ML estimates for known or invented materials

We ran ML-r²SCAN+rVV10 on ZnCd2Te2O4 (P1) and found that its effective hole mass is 0.94 m₀.
We ran ML-r²SCAN+rVV10 with HSE06 band edges on CuZn(110)/CaO(001) and found that its Schottky barrier to the conduction band is 2.93 eV.
We ran ML-r²SCAN with HSE06 band edges on the PdH–Ge(001) interface (remark: this method failed a lab check) and found that its Schottky barrier to the conduction band is 0.59 eV.
We ran ML-DFT-r2SCAN on amorphous 75.8SiO2·15.5Sc2O3·8.7Ta2O5 (remark: a learned potential made the glass) and found that its formation energy E_f is -3.08 eV atom⁻¹.